Surrogate-model predictions

Within ML-estimated HSE06, the first-neighbour pair formed by a vacancy left by a missing Si atom and a vacancy left by a missing N atom in β-Si3N4 is found to have a binding energy (positive if they attract) (between neutral defects) of 5.27 eV.
Within surrogate HSE06, carbon at a gallium site paired with copper substituting for gallium in wurtzite GaN is found to have a fixed-charge binding energy for C_Ga(+1) + Cu_Ga(0) → C_Ga–Cu_Ga(+1) of 1.09 eV.
Substitutional In on the Hf site in the first coordination shell of one Hf atom in place of a host O atom in monoclinic HfO2 was studied in ML-HSE06, where its binding energy (positive if they attract) (Fermi level at mid-gap) equals 1.96 eV.
Within estimated HSE06, Mn at an interstitial site as a nearest neighbour of one Zn atom in place of a host Al atom in α-Al2O3 is found to have a charge-conserving binding energy for Zn_Al(0) + Mn_i(+3) → Zn_Al–Mn_i(+3) of 1.77 eV.
Sn substituting for Ge next to a missing Ge atom in zinc-blende SiGe (an ordered alloy) was studied in estimated HSE06, where its association energy for Sn_Ge(0) + v_Ge(-2) → Sn_Ge–v_Ge(-2) equals 0.53 eV.
Ag on Al's site next to S on N's site in wurtzite AlN was studied in ML-HSE06, where its defect-pair binding energy for Ag_Al(-1) + S_N(+1) → Ag_Al–S_N(0) equals 1.17 eV.
Within ML-predicted HSE06, Y at a site normally held by Hf with one P atom in place of a host O atom as its nearest neighbour in hafnon, HfSiO4 is found to have a complex binding energy for total charge 0 of 0.48 eV.
A nearest-neighbor pair of B replacing a Zn atom and an Al atom occupying a Zn site in zinc-blende ZnS was studied in surrogate HSE06, where its energy released by the reaction Al_Zn(+1) + B_Zn(+1) → Al_Zn–B_Zn(+2) equals -0.32 eV.
A nearest-neighbor pair of interstitial Li and Ge substituting for Zr in m-ZrO2 was studied in ML-HSE06, where its neutral binding energy equals 1.79 eV.
Within ML-HSE06, one Ni atom in place of a host Si atom next to the F_i defect in silicon is found to have an association energy for Ni_Si(0) + F_i(-1) → Ni_Si–F_i(-1) of 1.05 eV.
In on Ga's site next to interstitial Ga in zinc-blende GaP was studied in surrogate HSE06, where its binding energy (positive if they attract) (In_Ga(0) + Ga_i(+3) → In_Ga–Ga_i(+3)) equals 0.07 eV.
A single F interstitial and the As_O substitutional defect on neighbouring sites in wurtzite ZnO was studied in estimated HSE06, where its binding energy (positive if they attract) (As_O(+3) + F_i(+1) → As_O–F_i(+4)) equals 2.77 eV.
Within ML-HSE06, a single La atom replacing Ga in the first coordination shell of the Mn-on-In substitution in crystalline InGaZnO4, with Ga and Zn ordered in rows is found to have a reaction energy gain for La_Ga(0) + Mn_In(+1) → La_Ga–Mn_In(+1) of 0.27 eV.
Within ML-HSE06, a Cr_i interstitial beside Li substituting for Ti in anatase TiO2 [I41/amd] is found to have a binding energy of the neutral pair of 6.07 eV.
N at an interstitial site with substitutional O on the C site as its nearest neighbour in 3C-SiC was studied in ML-HSE06, where its binding energy of the +1 complex equals 2.8 eV.
Within estimated HSE06, one Sn atom in place of a host Si atom next to substitutional Re on the Si site in α-quartz SiO2 is found to have a binding energy (positive if they attract) (Re_Si(+2) + Sn_Si(0) → Re_Si–Sn_Si(+2)) of 0.17 eV.
Within ML-estimated HSE06, an extra, interstitial Li atom beside interstitial Cl in monoclinic Ga2O3 is found to have a binding energy (positive if they attract) (Cl_i(+1) + Li_i(+1) → Cl_i–Li_i(+2)) of -0.08 eV.
The nearest-neighbour configuration of S substituting for Ge and the Li interstitial in diamond-cubic Ge [Fd-3m] was studied in ML-HSE06, where its stabilization energy of the pair in S_Ge(0) + Li_i(+1) → S_Ge–Li_i(+1) equals 0.61 eV.
The Be_Sc-Li_i complex in cubic Sc2O3 was studied in surrogate HSE06, where its complex binding energy, Be_Sc(-1) + Li_i(0) → Be_Sc–Li_i(-1) equals 0.93 eV.
Within ML-HSE06, a complex of the W_B substitutional defect and the Zr_B substitutional defect at nearest-neighbour separation in cubic BN is found to have a binding energy evaluated at the conduction band's bottom of 1.69 eV.
A complex of potassium at a molybdenum site and scandium in place of one molybdenum atom in molybdenite (MoS2) [P63/mmc] was studied in estimated HSE06, where its reaction energy gain for K_Mo(+1) + Sc_Mo(-1) → K_Mo–Sc_Mo(0) equals 1.34 eV.
Within estimated HSE06, a complex of a single Zn atom replacing Hf and the V_O defect at nearest-neighbour separation in HfZrO4 [Pc] (an ordered alloy) is found to have a binding energy (positive if they attract) (Zn_Hf(0) + v_O(+2) → Zn_Hf–v_O(+2)) of 1.38 eV.
Be on the Ga sublattice and one F atom in an interstitial position on neighbouring sites in zinc-blende GaAs was studied in ML-HSE06, where its equilibrium binding energy at the conduction band's bottom equals -0.3 eV.
The Mg_Ca-O_F pair in CaF2 [Fm-3m] was studied in estimated HSE06, where its reaction energy gain for Mg_Ca(0) + O_F(+2) → Mg_Ca–O_F(+2) equals 0.57 eV.
Within ML-HSE06, N on O's site next to interstitial Cl in hexagonal La2O3 [P-3m1] is found to have a binding energy (attraction positive) for N_O(+2) + Cl_i(+1) → N_O–Cl_i(+3) of 0.71 eV.